# Learned estimates of DFT results for materials that may not exist

We ran ML-r2SCAN with HSE06 band edges on RhSi on 6H-SiC(0001) (remark: this method failed a lab check) and found that its E_c − E_F at the interface is 1.36 eV.